Machine-learning estimates, not calculations

Task: estimate the estimated r2SCAN+rVV10 result for the cobalt digermanide (201)/zinc hexafluorostannate (01-12) interface (remark: this method failed a lab check: work of separation).
Answer: ideal work of separation (W_sep) 0.44 J m-2

Task: estimate the estimated r2SCAN+rVV10 result for the CoGa3(100)/tantalum nitride (10-10) [P-6m2] interface.
Answer: ideal work of separation (W_sep) 1.75 J m-2

Task: estimate the estimated r2SCAN+rVV10 result for calcium(001)/MnP-type nickel germanide (011) (remark: this method has passed no lab check, and failed one on pairs that react).
Answer: separation work 2.26 J m-2

Q: What does estimated r2SCAN+rVV10 give for the tantalum disilicide (0001)/Ag2BaSnS4(010) interface (remark: this method failed a lab check: work of separation)?
A: The ideal work of separation (W_sep) is 1.38 J m-2.

Q: What does estimated r2SCAN+rVV10 give for the samarium(0001)/BaMg2As2(0001) interface (remark: this method failed a lab check: work of separation)?
A: The ideal work of separation (W_sep) is 1.3 J m-2.

Task: estimate the estimated r2SCAN+rVV10 result for the SrSn2As2(0001)/ThGe(100) interface.
Answer: ideal work of separation (W_sep) 0.81 J m-2

Task: estimate the estimated r2SCAN+rVV10 result for the thorium monotelluride (100)/CsAgO(110) interface (remark: this method failed a lab check: work of separation).
Answer: ideal work of separation (W_sep) 2.85 J m-2

Q: What does estimated r2SCAN+rVV10 give for P63/mmc Be(10-11) on Fd-3m LiGa(111)?
A: The ideal work of separation (W_sep) is 1.25 J m-2.

Q: What does estimated r2SCAN+rVV10 give for I-42d SiO2(101) on Cmce P(010)?
A: The ideal work of separation (W_sep) is 0.86 J m-2.

Q: What does estimated r2SCAN+rVV10 give for Pmmn RuB2(100) on F-43m ZnSe(111)A (remark: this method failed a lab check: work of separation)?
A: The ideal work of separation (W_sep) is 1.18 J m-2.

Q: What does estimated r2SCAN+rVV10 give for P-3m1 MgBr2(0001) on P-3m1 ThCu2P2(0001)?
A: The ideal work of separation (W_sep) is 0.46 J m-2.

Q: What does estimated r2SCAN+rVV10 give for the Ta6S(001)/niobium-germanium(110) interface?
A: The ideal work of separation (W_sep) is 5.77 J m-2.

Task: estimate the estimated r2SCAN+rVV10 result for P63/mmc Ru2B3(10-10) on F-43m GaSb(110) (remark: this method failed a lab check: work of separation).
Answer: ideal work of separation (W_sep) 1.84 J m-2

Task: estimate the estimated r2SCAN+rVV10 result for Pnnm CuSe2(010) on R-3c LaCuO3(01-12).
Answer: ideal work of separation (W_sep) 0.98 J m-2

Task: estimate the estimated r2SCAN+rVV10 result for the lithium(110)/manganese bismuth (10-10) interface.
Answer: ideal work of separation (W_sep) 1.55 J m-2

Task: estimate the estimated r2SCAN+rVV10 result for P-3m1 Ag2F(01-11) on P-3m1 ThCu2P2(10-11) (remark: this method failed a lab check: work of separation).
Answer: ideal work of separation (W_sep) 1.43 J m-2